CoMo3 in Pmm2 / ML-DFT (r2SCAN) / atomic volume: 14.3 Å3/atom
Mg2Ga5CoRh15 in P-6m2 / ML-DFT (r2SCAN) / ε_2 at 2 eV excluding the intraband (Drude) term: 26.1
Hf3NbN in Immm / ML-DFT (r2SCAN) / mean imaginary dielectric constant ε₂ due to interband transitions at wavelengths of 800 to 2500 nm: 36.3
Mg3Ni4Ge2 in C2/m / ML-DFT (r2SCAN) / optical reflectivity R at 550 nm: 52.0 %